| Formula | Symmetry | Theory | Birefringence value (Δn) at λ = 589 nm |
|---|---|---|---|
| BaInPoO6 | C2 | ML-r²SCAN+U shifted to the HSE06 gap | 0.37 |
| CdV₃(P₂O₇)₂ | P-1 | ML-r²SCAN+U shifted to the HSE06 gap | 0.054 |
| La₂Tl₃SbS₃O₃ | C2/m | ML-r²SCAN+rVV10 shifted to the HSE06 gap | 0.52 |
| HoHfAgGeO₈ | P2₁/m | ML-r²SCAN shifted to the HSE06 gap | 0.48 |
| Sr₂AcRuO₆ | C2/m | ML-r²SCAN+U shifted to the HSE06 gap | 0.054 |
| CrSCl | C2/m | ML-r²SCAN shifted to the HSE06 gap | 0.39 |
| Ca₂ZrCrO₆ | P2₁/c | ML-r²SCAN+U shifted to the HSE06 gap | 0.195 |
| BaScB₂Sb₂AsO₁₀ | Pma2 | ML-r²SCAN shifted to the HSE06 gap | 0.074 |
| BaCu₂GeS₄ | P3₁21 | ML-r²SCAN+rVV10 shifted to the HSE06 gap | 0.037 |
| Rb₃NaCe₂O₆ | C2/m | ML-r²SCAN+rVV10 shifted to the HSE06 gap | 0.129 |
| Na₃LaSb₂S₆ | C2/m | ML-r²SCAN+rVV10 shifted to the HSE06 gap | 0.44 |
| LiAgPtCl6 | P-31c | ML-r²SCAN shifted to the HSE06 gap | 0.060 |
| Rb₂NpSnPo₄ | P2/m | ML-r²SCAN+rVV10 shifted to the HSE06 gap | 0.69 |
| RbCu(WO₄)₂ | P-1 | ML-r²SCAN shifted to the HSE06 gap | 0.97 |
| RbLiPaS₃ | Cmcm | ML-r²SCAN+rVV10 shifted to the HSE06 gap | 0.197 |
| Zn₃V₂WO₁₀ | P2₁/c | ML-r²SCAN shifted to the HSE06 gap | 0.27 |